compound & symmetry & functional & predicted smallest direct gap including spin–orbit coupling (SOC) [eV] \\
\hline
phosphorus(V) oxide & C222$_{1}$, #20 & ML-r2SCAN & 6.00 \\